Machine-learning estimates for known or invented materials (not calculations).

CoZr2Se5 (023) surface (Cmcm, orthorhombic) by ML-RPBE => E_ads(H) from RPBE 0.43 eV
Ca5Ga2Ge (112) surface (I4/mcm, tetragonal) by ML-RPBE => E_ads(N) from RPBE -0.96 eV
NaInSe2 (101) surface (I-42d, tetragonal) by ML-RPBE => OH adsorption energy (RPBE) 0.65 eV
FeAlN (210) surface (P4/mmm, tetragonal) by ML-DFT (r2SCAN) => DFT-r2SCAN CO adsorption energy -1.60 eV